A machine-learned model estimated all of the following values to approximate the stated functional; they are not calculations or measurements. Some random noise has been added.

Going by ML-estimated r2SCAN, the segregation energy for the Se-on-Si substitution located at the Si(110)/HfMo2 boundary (remark: an idealized interface) should be -2.5 eV.
ML-estimated r2SCAN+rVV10 puts the relaxed work of separation (impurity left on the energetically preferred surface) for the Au(001)/WO3(001) (monoclinic tungsten trioxide structure) boundary decorated with B at 12.9 atoms per nm² (remark: this method failed a lab check: a work of adhesion's change between two substrates) at 1.40 J/m².
For the cluster binding energy (isolated neutral vacancy and dopants minus the neutral cluster) of a complex of one vacancy and one Mg and two N on adjoining lattice sites in Ge (Fd-3m), ML-estimated HSE06 yields 4.6 eV.
For the relaxed separation energy per unit area for Ca(111) bonded to Ti-ended 211 MAX-type Ti2AlC(0001) with S at 0.57 monolayer coverage in between (remark: this method has passed no lab check, and failed one on pairs that react), the ML-estimated r2SCAN+rVV10 value is about 2.0 J/m².
We report the ML-estimated r2SCAN+rVV10 relaxed separation work (lower of the values for leaving the impurity on the film or on the substrate) for Ti-ended PbTiO3(100) (tetragonal perovskite structure) covered first with S at 9.2 atoms per nm² and then with Au(111) (remark: this method failed a lab check: a work of adhesion's change between two substrates) as 0.8 J/m².
Evaluating the defect-defect binding energy for SiGe, ordered as zinc blende (the real alloy is random) with Ca at a site normally held by Si sitting right next to Pd substituting for Ge (remark: all defects neutral) with ML-estimated HSE06 gives 2.0 eV.
Estimated work of separation for the Ni(001)/rock salt-type SrO(001) stack with 7.6e14 atoms/cm² of N between the layers (remark: not checked against measurements) (ML-estimated r2SCAN): about 0.50 J/m².
According to ML-estimated HSE06, the pair binding energy for Y substituting for Si with substitutional Ga as its nearest neighbour in silicon (remark: all defects neutral) equals 0.91 eV.
According to ML-estimated HSE06, the total binding energy (energy released on assembling the neutral cluster from isolated neutral defects) for a vacancy with one Bi and one Se on neighbouring lattice sites in Si (Fd-3m) equals about 4.8 eV.
The short answer is that the ML-estimated HSE06 complex binding energy (sum of the two neutral formation energies minus that of the neutral pair) for Hf substituting for B adjacent to the Sb-on-As substitution in zinc-blende BAs is 0.7 eV.
Here the binding energy (cost of moving the two defects far apart, all species neutral) for a defect pair in wurtzite ZnO with a single Zn vacancy next to Nb on the Zn sublattice is given by ML-estimated HSE06 as 4.6 eV.
ML-estimated r2SCAN | a film of In(101) on CrB-type NbB(010) with 2.6 atoms/nm² of O at the interface (remark: not checked against measurements) | relaxed interfacial work of separation | 2.23 J/m²
